Estimates for ideal, clean interfaces

formula & functional & remark & work of separation [J/m^2] \\
\hline
YTaO4(−111) with an Al(111) overlayer & ML-estimated r²SCAN+rVV10 & this method failed a lab check: a work of adhesion's change between two substrates & 0.9 \\
tetragonal MoO2(101)/mullite-type Bi2Al4O9(010) & ML-estimated r²SCAN+rVV10 & this method failed a lab check: work of separation & 0.77 \\
Sr(001) on Sn-ended Ti2SnC(0001) (211 MAX structure) & ML-estimated r²SCAN+rVV10 & this method has passed no lab check, and failed one on pairs that react & 1.83 \\
P4/nmm PaAs2(001) on I-4 ZnGa2Te4(001) & ML-estimated r²SCAN+rVV10 & this method failed a lab check: work of separation & 0.74 \\
cubic ScAs(100)/tetragonal SrWO4(001) & ML-estimated r²SCAN+rVV10 & this method failed a lab check: work of separation & 1.25 \\
Fd-3m TiW(111) [bcc (111)] on P63/mmc Ti2GaN(0001) & ML-estimated r²SCAN+rVV10 & - & 4.53 \\
tetragonal MgH2(101)/zircon-type TaBO4(110) & ML-estimated r²SCAN+rVV10 & - & 2.11 \\
Pm-3m ThTe(111) on P212121 BaGeO3(001) & ML-estimated r²SCAN+rVV10 & this method failed a lab check: work of separation & 1.41 \\
tetragonal FePt(100)/orthorhombic NiSi(111) & ML-estimated r²SCAN+rVV10 & - & 4.51 \\
tetragonal W2B(001)/tetragonal Mo2B(101) & ML-estimated r²SCAN+rVV10 & - & 6.1 \\
A15 Cr3Si(111)/orthorhombic Cu3Sn(021) & ML-estimated r²SCAN+rVV10 & - & 3.44 \\
NiAl(110) on V2O5(001) (shcherbinaite structure) & ML-estimated r²SCAN+rVV10 & this method failed a lab check: a work of adhesion's change between two substrates & 1.36 \\
LaPO4(010) with an In(101) overlayer & ML-estimated r²SCAN+rVV10 & this method failed a lab check: a work of adhesion's change between two substrates & 0.39 \\
cubic ScPt(110)/hexagonal Ru(0001) & ML-estimated r²SCAN+rVV10 & - & 3.74 \\
I4/mcm Ta2Si(211) on P63/mmc MoSe2(0001) & ML-estimated r²SCAN+rVV10 & this method failed a lab check: work of separation & 0.91 \\
body-centered cubic Ta(110)/tetragonal Rb2HgO2(001) & ML-estimated r²SCAN+rVV10 & this method failed a lab check: work of separation & 0.29 \\
cubic Sr3SnO(100)/cubic LuRh2(100) & ML-estimated r²SCAN+rVV10 & - & 2.66 \\
monoclinic NbAs2(001)/monoclinic TaAs2(20-1) & ML-estimated r²SCAN+rVV10 & - & 2.42 \\
cubic KZnF3(110)/zinc-blende AgI(110) & ML-estimated r²SCAN+rVV10 & - & 0.27 \\
Cmcm SrSn(001) on P63/mmc LiO(10-10) & ML-estimated r²SCAN+rVV10 & this method failed a lab check: work of separation & 0.7 \\
B2 LiTl(110)/cubic Ba2MgWO6(110) & ML-estimated r²SCAN+rVV10 & this method failed a lab check: work of separation & 1.07 \\
body-centered cubic W(110)/cubic ZnSe2(110) & ML-estimated r²SCAN+rVV10 & this method failed a lab check: work of separation & 2.89 \\
Fm-3m Ag(111) on P63/mmc Ru(10-10) & ML-estimated r²SCAN+rVV10 & - & 2.98 \\
tetragonal YSi2(103)/tetragonal TiSb2(101) & ML-estimated r²SCAN+rVV10 & - & 1.41 \\